Machine-learning estimates, not calculations

At the estimated r²SCAN+rVV10 level, LaNbO4(110) covered by PtS(101) shows a work of separation of 0.7 J/m². According to estimated r²SCAN+rVV10, FeBO3(0001) covered by Te2O5(10-1) has a work of separation of 1.16 J/m². At the estimated r²SCAN+rVV10 level, ZnAl2O4(100) covered by ZrRh3(110) (remark: this method failed a lab check: work of separation) shows a work of separation of 3.31 J/m². According to estimated r²SCAN+rVV10, Mo2GaC(0001) covered by monoclinic MoO2(10-1) has a work of separation of 3.36 J/m². At the estimated r²SCAN+rVV10 level, Ta5N6(0001) covered by MgPd(111) shows a work of separation of 2.65 J/m². At the estimated r²SCAN+rVV10 level, V3Ge(110) covered by SrPd2(111) shows a work of separation of 2.74 J/m². According to estimated r²SCAN+rVV10, TiC(100) covered by CaAg(001) has a work of separation of 1.66 J/m². According to estimated r²SCAN+rVV10, Hf(10-11) covered by PdTe(10-10) has a work of separation of 2.92 J/m². According to estimated r²SCAN+rVV10, Ag2F(10-10) covered by Zr2Si(211) has a work of separation of 3.21 J/m². According to estimated r²SCAN+rVV10, MgCN2(01-12) covered by SrTe(100) has a work of separation of 0.4 J/m². According to estimated r²SCAN+rVV10, I41/amd Mo2N(001) on Pca21 PtGeSe(010) (remark: this method failed a lab check: work of separation) has a work of separation of 2.1 J/m². At the estimated r²SCAN+rVV10 level, LaRh2(110) covered by Pt5Se4(001) shows a work of separation of 2.52 J/m².